compound	functional	remark	mass density ρ_m [g/cm3]
amorphous C43Hf31Mo26 oxide	ML-r2SCAN+rVV10	a learned potential made the glass	5.15
amorphous As32Ge13Se55	ML-r2SCAN+rVV10	a learned potential made the glass	4.33
amorphous Ag8Ge15Te53Se24	ML-r2SCAN+rVV10	a learned potential made the glass	5.56
amorphous Zr58Ta27Si15 oxide	ML-r2SCAN+rVV10	a learned potential made the glass	5.75
amorphous Co87Hf4Fe4La5	ML-DFT-r2SCAN	a learned potential made the glass	8.95
amorphous Ge30Te44S26	ML-r2SCAN+rVV10	a learned potential made the glass	4.54
amorphous Ta74La26 oxide	ML-r2SCAN+rVV10	a learned potential made the glass	7.42
amorphous (P2O5)0.681(TeO2)0.319	ML-r2SCAN+rVV10	a learned potential made the glass	3.35
amorphous As25Sb19Te20Se36	ML-r2SCAN+rVV10	a learned potential made the glass	5.13
amorphous Ge40Si10Se50	ML-r2SCAN+rVV10	a learned potential made the glass	4.44
amorphous P17Te12Se14S57	ML-r2SCAN+rVV10	a learned potential made the glass	2.95
amorphous (SiO2)0.75(BaO)0.25	ML-r2SCAN+rVV10	a learned potential made the glass	3.27
amorphous Ag15Ga12S73	ML-r2SCAN+rVV10	a learned potential made the glass	3.48
amorphous In10Ge45Se45	ML-r2SCAN+rVV10	a learned potential made the glass	5.09
amorphous (Ga2O3)0.6(Nb2O5)0.27(Ta2O5)0.13	ML-r2SCAN+rVV10	a learned potential made the glass	5.27
amorphous In35Sb18Se47	ML-r2SCAN+rVV10	a learned potential made the glass	5.72